Estimates for ideal, clean interfaces

Within surrogate r2SCAN+rVV10, monoclinic Pt5Se4(001)/cubic SiGe(110) (remark: this method failed a lab check: work of separation) is found to have a work of separation of 1.6 J/m².

Within surrogate r2SCAN+rVV10, body-centered cubic V(100)/rhombohedral RbLuS2(0001) (remark: this method failed a lab check: work of separation) is found to have a work of separation of 0.28 J/m².